These calculated values have been blurred a little, so none is exact

approximate HSE06 predicts that a single S atom replacing O adjacent to interstitial Cu in monoclinic HfO2 (remark: a level of S_O–Cu_i may be missing) has a thermodynamic +4/+2 level above the valence band of 1.38 eV.